These calculated values have been blurred a little, so none is exact

monoclinic HfO₂ [P2₁/c], Cuᵢ–La(Hf) complex by approximate hybrid DFT (HSE06) => binding energy E_b for La(Hf) (q = -1) + Cuᵢ (q = +2) → (La(Hf)-Cuᵢ) (q = +1) (> 0 is attractive) 0.5 eV
4H-SiC [P6₃mc], Nᵢ–S(C) complex by approximate hybrid DFT (HSE06) (remark: N_i can rearrange into a lower defect) => binding energy E_b for neutral pair from neutral constituents (> 0 is attractive) 1.42 eV